A fitted model's guesses for materials that may not exist:

We ran ML-hybrid DFT (HSE06) on amorphous silicon aluminum magnesium oxide (Si0.58Al0.33Mg0.09O1.745) (remark: a learned potential made the glass) and found that its estimated gap with tail states is 5.70 eV.
When 1L-PtSe2 in contact with Nb2CS2 is calculated with ML-r2SCAN+rVV10 with HSE06 band edges (remark: this method failed a lab check), the electron barrier is 1.39 eV.
We ran ML-HSE06+SOC on the Sn0.125Ge0.875/Ge0.03125Si0.96875 interface, pseudomorphic on Si0.5Ge0.5(001) (remark: this method failed a lab check) and found that its electron barrier from the first layer into the second is -0.52 eV.
When Ag3YCl6 in P21/c is calculated with ML-hybrid DFT (HSE06), the electronic permittivity is 3.47.
When silicon-site phosphorus in monoclinic HgCu2SiSe3S in Cm is calculated with ML-r2SCAN with HSE06 band edges (remark: further charges may be stable), the transition level above valence band (+1/0) is 1.07 eV.
When orthorhombic GaCs2SbTe5 in Pnma is calculated with ML-r2SCAN+rVV10, the electron effective mass is 0.63 m_e.
When trigonal AuInNb3Ti7Mg in P31m is calculated with ML-DFT (r2SCAN), the bulk modulus is 124 GPa.
When triclinic Sr2BaSi3O9 in P-1 is calculated with ML-DFT (r2SCAN), the formation energy is -3.26 eV/atom.
We ran ML-DFT (r2SCAN) on the (100) surface plane of tetragonal Ga2ZnY2 in P4/mbm and found that its work function is 3.81 eV.
We ran ML-DFT (r2SCAN) on Li2TaNbO4 in Pmma and found that its shear modulus is 123 GPa.
When amorphous tin zinc silicon oxide (Sn0.51Zn0.28Si0.21O1.72) is calculated with ML-r2SCAN+rVV10 (remark: a learned potential made the glass), the density is 5.45 g/cm³.
When vacancy-mediated strontium self-diffusion in rhombohedral ZnSr in R-3m (path: the easiest) is calculated with ML-r2SCAN on a learned potential's paths, the migration barrier is 0.57 eV.
We ran ML-DFT (r2SCAN) on the (201) surface plane of orthorhombic La2Cu6P3Os6W2 in Cmmm and found that its adsorption energy of S by r2SCAN is -2.71 eV.
When bilayer MoMnTeO6 is calculated with ML-r2SCAN+rVV10 (remark: this method failed a lab check), the work of separation is 0.541 J/m².
When tetragonal Al4Mo2Gd in I4/mmm is calculated with ML-DFT (r2SCAN), the estimated band gap is 0.00 eV.
When a neutral vanadium monovacancy in orthorhombic Ru5V6Ta in Immm (in the vanadium-rich limit) is calculated with ML-DFT (r2SCAN), the formation energy is 2.11 eV.
We ran ML-r2SCAN+rVV10 on rhombohedral KYS2 (10-14)/cubic PbS (110) (remark: this method failed a lab check) and found that its work of separation is 0.60 J/m².
We ran ML-DFT (r2SCAN) on Ni2Si on AlGaN2(000-1) and found that its interface energy is 2.22 J/m².
We ran ML-DFT (r2SCAN) on a neutral Bi vacancy in Y2SnBi in R-3m (Bi-rich) and found that its formation energy is 3.00 eV.
When monoclinic TiV5O12 in C2/m is calculated with ML-r2SCAN+U+rVV10, the hole mass is 3.6 m_e.
We ran ML-DFT (r2SCAN) on Fe-B-P metallic glass (11 at.% B and 9 at.% P, balance Fe) (remark: a learned potential made the glass; the modulus is about 15% above a fully relaxed glass's) and found that its Young's modulus is 156 GPa.
When the (0001) surface plane of hexagonal Ni7Tm3B2 in P6_3/mmc is calculated with ML-RPBE, the adsorption energy of N by RPBE is -0.76 eV.
When a-La22.9Si14.2Ti2.4O46.6N13.9 is calculated with an ML model of a learned potential, the density is 5.12 g/cm³.
When rock-salt LiF (100)/tetragonal FeGa3 (001) is calculated with ML-r2SCAN+rVV10 (remark: this method failed a lab check), the work of separation is 0.34 J/m².